Machine-learning estimates for materials that may not exist:

| formula | functional | remark | Young's modulus [GPa] |
|---|---|---|---|
| melt-quenched amorphous 55B₂O₃·32.6SiO₂·12.4TeO₂ | ML-r2SCAN+rVV10 | a learned potential made the glass | 31.9 |
| melt-quenched amorphous 67SnO₂·33MgO | ML-r2SCAN+rVV10 | a learned potential made the glass | 130 |
| amorphous C79Si21 oxide | ML-r2SCAN+rVV10 | a learned potential made the glass | 37.7 |
| melt-quenched amorphous Al₂₉Ga₂₅Se₃₀S₁₆ | ML-r2SCAN+rVV10 | a learned potential made the glass | 57 |
| melt-quenched amorphous 92TiO₂·8SiO₂ | ML-r2SCAN+rVV10 | a learned potential made the glass | 117 |
| melt-quenched amorphous 79ZrO₂·13SiO₂·5ZnO·3TeO₂ | ML-r2SCAN+rVV10 | a learned potential made the glass | 124 |
| amorphous Ga62Sb38 oxide | ML-r2SCAN+rVV10 | a learned potential made the glass | 109 |
| amorphous La54Ta33Ti13 oxide | ML-r2SCAN+rVV10 | a learned potential made the glass | 87 |
| melt-quenched amorphous 38.9Nb₂O₅·61.1TiO₂ | ML-r2SCAN+rVV10 | a learned potential made the glass | 87 |
| melt-quenched amorphous Ni₅₇Si₄₃ | ML-DFT-r2SCAN | a learned potential made the glass; the modulus is about 15% above a fully relaxed glass's | 150 |
| melt-quenched amorphous Ga₁₀Ge₆₀Se₃₀ | ML-r2SCAN+rVV10 | a learned potential made the glass | 59 |
| amorphous B64Co36 oxide | ML-r2SCAN+rVV10 | a learned potential made the glass | 55 |
| melt-quenched amorphous Si₈₀B₅C₉H₆ (at.%, 1.994 g/cm3) | ML-r2SCAN+rVV10 | a learned potential made the glass | 92 |
| amorphous Si63Ta37 oxynitride with 52% N | ML-r2SCAN+rVV10 | a learned potential made the glass | 141 |
| amorphous Zr86N14 | ML-DFT-r2SCAN | a learned potential made the glass; the modulus is about 15% above a fully relaxed glass's | 90 |
| a-Zr₈₆Ta₅Si₉ | ML-DFT-r2SCAN | a learned potential made the glass; the modulus is about 15% above a fully relaxed glass's | 78 |
| melt-quenched amorphous 62.6P₂O₅·37.4ZnO | ML-r2SCAN+rVV10 | a learned potential made the glass | 51.5 |
| melt-quenched amorphous 50.9Ta₂O₅·26.4Bi₂O₃·18.2TiO₂·4.5Al₂O₃ | ML-r2SCAN+rVV10 | a learned potential made the glass | 79 |
| melt-quenched amorphous Co₄₉Ba₆Si₄P₄₁ | ML-DFT-r2SCAN | a learned potential made the glass; the modulus is about 15% above a fully relaxed glass's | 122 |
| melt-quenched amorphous Ge₂₄Sb₅₀Se₂₆ | ML-r2SCAN+rVV10 | a learned potential made the glass | 32.7 |
| melt-quenched amorphous 87GeO₂·10MgO·3ZnO | ML-r2SCAN+rVV10 | a learned potential made the glass | 53 |
| melt-quenched amorphous 70.5SiO₂·12.7Al₂O₃·13.9GeO₂·2.9In₂O₃ | ML-r2SCAN+rVV10 | a learned potential made the glass | 70 |
| melt-quenched amorphous Ga₂₈Sb₂₅Te₄₀Se₇ | ML-r2SCAN+rVV10 | a learned potential made the glass | 30.1 |
| melt-quenched amorphous 22.7Ga₂O₃·40.5ZnO·18.4GeO₂·18.4SnO₂ | ML-r2SCAN+rVV10 | a learned potential made the glass | 102 |
| melt-quenched amorphous (In₂O₃)₀.₅₆₇(ZnO)₀.₃₃₃(Ga₂O₃)₀.₁ | ML-r2SCAN+rVV10 | a learned potential made the glass | 107 |
| amorphous Si80La17B3 oxide | ML-r2SCAN+rVV10 | a learned potential made the glass | 63 |
| melt-quenched amorphous 73.3ZnO·11.1Ga₂O₃·15.6SnO₂ | ML-r2SCAN+rVV10 | a learned potential made the glass | 103 |
| a-Co₈₂W₁₈ | ML-DFT-r2SCAN | a learned potential made the glass; the modulus is about 15% above a fully relaxed glass's | 180 |
| melt-quenched amorphous 87HfO₂·13TiO₂ | ML-r2SCAN+rVV10 | a learned potential made the glass | 148 |
| melt-quenched amorphous 41MgO·28SnO₂·25ZrO₂·6ZnO | ML-r2SCAN+rVV10 | a learned potential made the glass | 130 |
| a-Mo₅₅Fe₁₄W₅B₂₆ | ML-DFT-r2SCAN | a learned potential made the glass; the modulus is about 15% above a fully relaxed glass's | 219 |
| melt-quenched amorphous Si₅₅C₄₅ (1.787 g/cm3) | ML-r2SCAN+rVV10 | a learned potential made the glass | 91 |